Crystal, Space group, Functional, Permittivity at 633 nm (ε2)
In6NiSr2, Amm2, ML-r2SCAN meta-GGA, 17.8
WNbB, P4/nmm, ML-r2SCAN meta-GGA, 25.4
LaSbGa4, P6/mmm, ML-r2SCAN meta-GGA, 27.2
RhHf4N2, I4/mmm, ML-r2SCAN meta-GGA, 13.0